Surrogate-model predictions

A-type La2O3, W on the La sublattice next to Mo occupying one La site by ML-estimated HSE06 (remark: shallow levels aren't counted) -> ε(+3/+2) referenced to the valence band edge 2.85 eV
wurtzite AlN, Sc on Al's site next to W on Al's site by surrogate HSE06 (remark: shallow levels aren't counted) -> 0/-1 ionization level above the VBM 4.74 eV
fluorite CeO2, nearest-neighbour configuration of a single Ni interstitial and one F atom in an interstitial position by ML-estimated HSE06 (remark: shallow levels aren't counted) -> thermodynamic charge transition level (0/-1) from the valence band 2.63 eV
bulk 2H-WS2, complex of a single Ti atom replacing W and the V_W defect at nearest-neighbour separation by ML-estimated HSE06 (remark: shallow levels aren't counted) -> transition level above valence band (-1/-2) 0.67 eV